Machine-learning estimates.

Calculations on the InAs–Al$_{0.25}$In$_{0.75}$P heterointerface, pseudomorphic on InP(001) with ML-HSE06+SOC yield an estimated band gap of In$_{0.75}$Al$_{0.25}$P of 1.8 eV.
With ML-HSE06+SOC, we obtain for AlAs0.875P0.125/AlP on GaAs(001) an estimated band gap of AlP of 1.9 eV.